Estimates for ideal, clean interfaces

## monoclinic Nb6C5 (11-1) deposited on tetragonal niobium tetratelluride (100)
ML-predicted r2SCAN+rVV10 results
W_sep: 2 J/m2

## Im-3m Na(100) on P63/mmc Zr(10-11)
ML-predicted r2SCAN+rVV10 results
W_sep: 1.1 J/m2

## cubic Pd3Sn (111) deposited on tetragonal Ga2AsP (100) [zincblende (110)]
ML-predicted r2SCAN+rVV10 results
remark: this method failed a lab check: work of separation
W_sep: 1.6 J/m2

## hexagonal hafnium diboride (10-11) deposited on monoclinic gallium oxide (100)
ML-predicted r2SCAN+rVV10 results
remark: this method failed a lab check: work of separation
W_sep: 1.2 J/m2